These calculated values have been blurred a little, so none is exact

tetragonal strontium titanium trioxide, (Al_Ti–v_O) defect complex by approximate HSE06 (remark: sensitive to the host's soft mode; the perfect host can distort, which the reference lacks) → transition level above valence band (+2/+1) 0.41 eV